potassium manganese bromide K2Mn3Br8 in No. 12, at a temperature of 300 K
functional: ML-r²SCAN+U+rVV10
isotopically pure lattice thermal conductivity: 0.87 W/(m K)

BeInPS in R3m, at 300 K
functional: ML-r2SCAN
isotopically pure lattice thermal conductivity: 17.0 W/(m K)